amorphous As51Ta40Y9 oxynitride with 36% N by an ML model of a learned potential => density ρ 5.9 g/cm^3
ZrGaCaN<sub>3</sub> (Cc) by ML-DFT-PBEsol => bulk modulus 126 GPa
Pd<sub>2</sub>SnSe<sub>6</sub> (C2/m), 300 K by ML-r²SCAN+rVV10 => κ<sub>lat</sub> without phonon-isotope scattering 15 W m-1 K-1
Ga<sub>3</sub>Ca<sub>3</sub>N<sub>5</sub> (P-1), (10-1) face by ML-r²SCAN+rVV10 => surface energy γ 1.3 J m-2